Surrogate-model predictions

polar orthorhombic hafnium oxide in Pca21, nearest-neighbor I_O–La_Hf pair | ML-predicted HSE06 (remark: shallow levels aren't counted) | (5+/4+) CTL above the VBM 0.18 eV